# Neural-network predictions for real and hypothetical materials (not simulated directly)

Q: What does ML-DFT-r2SCAN give for BiSiNbO6(110) in Pna21?
A: The valence band maximum below the vacuum level is 6.65 eV.

Q: What does ML-DFT-r2SCAN give for Ag2HgSnS4(010) in Pc?
A: The valence band maximum below the vacuum level is 5.92 eV.

Task: estimate the ML-DFT-r2SCAN result for Th2SnO6(11-2) in C2/c.
Answer: valence band maximum below the vacuum level 6.41 eV

Task: estimate the ML-r²SCAN+rVV10 result for Mg2CdWO6(010) in P21/c.
Answer: valence band maximum below the vacuum level 6.79 eV

Q: What does ML-DFT-r2SCAN give for langasite-type STGS(10-10)?
A: The valence band maximum below the vacuum level is 6.17 eV.

Q: What does ML-DFT-r2SCAN give for NaCuTe(10-11) in R-3?
A: The valence band maximum below the vacuum level is 3.60 eV.

Q: What does ML-DFT-r2SCAN give for PdTh7O16(221) in C2/c?
A: The valence band maximum below the vacuum level is 5.88 eV.

Task: estimate the ML-DFT-r2SCAN result for Ca2LaAuF8(114) in I4/mmm.
Answer: valence band maximum below the vacuum level 5.59 eV

Q: What does ML-DFT-r2SCAN give for the (11-1) surface of Gd2ZrO5 in C2/c?
A: The valence band maximum below the vacuum level is 5.86 eV.

Q: What does ML-r²SCAN+rVV10 give for a (10-2) slab of CsCOF3 (caesium trifluoromethoxide) in P21/c?
A: The valence band maximum below the vacuum level is 7.31 eV.

Task: estimate the ML-r²SCAN+rVV10 result for the (001) surface of MgMn3Te4 in P-4m2.
Answer: valence band maximum below the vacuum level 5.90 eV

Task: estimate the ML-DFT-r2SCAN result for a (11-20) slab of BaZnO2 (barium zincate) in P3m1.
Answer: valence band maximum below the vacuum level 3.75 eV

Task: estimate the ML-DFT-r2SCAN result for Ca15RuO16(110) in Im-3m.
Answer: valence band maximum below the vacuum level 2.54 eV

Task: estimate the ML-DFT-r2SCAN result for a (102) slab of LaAlO3 (lanthanum aluminum oxide) in Pnma.
Answer: valence band maximum below the vacuum level 6.29 eV

Q: What does ML-r²SCAN+rVV10 give for Fe(Si4H8O2)Cl2·2H2O(011) in P21/c?
A: The valence band maximum below the vacuum level is 4.76 eV.

Q: What does ML-DFT-r2SCAN give for Pr2O(WO3)2(100) in P42/ncm (remark: 4f levels left out)?
A: The valence band maximum below the vacuum level is 3.61 eV.

Task: estimate the ML-DFT-r2SCAN result for BiAsS4(011) in P21/c.
Answer: valence band maximum below the vacuum level 6.47 eV

Task: estimate the ML-DFT-r2SCAN result for the (11-22) surface of SrMnTeO6 in P312.
Answer: valence band maximum below the vacuum level 6.04 eV

Task: estimate the ML-r²SCAN+U+rVV10 result for the (100) surface of Sr(NO3)2 in P21/c.
Answer: valence band maximum below the vacuum level 7.94 eV

Task: estimate the ML-DFT-r2SCAN result for the (201) surface of Sr2CoTi2O6N in P-421m.
Answer: valence band maximum below the vacuum level 4.55 eV

Task: estimate the ML-DFT-r2SCAN result for ZnNiP8O22(011) in P-1.
Answer: valence band maximum below the vacuum level 8.21 eV

Task: estimate the ML-r²SCAN+rVV10 result for the (20-1) surface of NaSiS2 in P2/m.
Answer: valence band maximum below the vacuum level 4.59 eV

Q: What does ML-r²SCAN+rVV10 give for Y2NCl3(110) in Pbcn?
A: The valence band maximum below the vacuum level is 6.59 eV.

Task: estimate the ML-r²SCAN+rVV10 result for a (010) slab of ZnCl2 (zinc dichloride) in Ibam.
Answer: valence band maximum below the vacuum level 8.17 eV

Q: What does ML-r²SCAN+D4 give for the (10-2) surface of As3SbO6 in P21/m?
A: The valence band maximum below the vacuum level is 5.88 eV.

Task: estimate the ML-r²SCAN+rVV10 result for CuAl5Se8(13-1) in C2.
Answer: valence band maximum below the vacuum level 5.61 eV

Q: What does ML-DFT-r2SCAN give for Sr3CaGe4As8O32(011) in Amm2?
A: The valence band maximum below the vacuum level is 7.27 eV.

Q: What does ML-r²SCAN+D4 give for Ca2BiBr(10-1) in C2/c?
A: The valence band maximum below the vacuum level is 4.03 eV.

Q: What does ML-r²SCAN+U+rVV10 give for Sc2Ti2O7(100) in Fd-3m?
A: The valence band maximum below the vacuum level is 6.88 eV.

Q: What does ML-r²SCAN+U+rVV10 give for BaSrCu2Ni2O6(111) in Pmmn?
A: The valence band maximum below the vacuum level is 4.26 eV.

Task: estimate the ML-DFT-r2SCAN result for La3LuNb2S3O8(100) in Pna21.
Answer: valence band maximum below the vacuum level 5.59 eV

Task: estimate the ML-r²SCAN+U result for Ti3V6Co2GeO16(0001) in P3.
Answer: valence band maximum below the vacuum level 4.59 eV